formula	space group	method	K0 [GPa]
Sr7Ca3As4P4Pd4	P212121	ML-r2SCAN+rVV10	60
Hf3SnOsRuS7	Pmma	ML-r²SCAN	83
Ti5Co2AuC5	P4/mmm	ML-r²SCAN	221
Ni2Co3Al	R-3m	ML-GGA-PBEsol	208
PrCrS3	R3m	ML-r2SCAN+rVV10	84
V3CrPt12	P4/mmm	ML-r²SCAN	249
Cu2HgSnSe4	R-3m	ML-r²SCAN	62
Na2MgLa2SiO4(PO4)2	I41/acd	ML-r²SCAN	110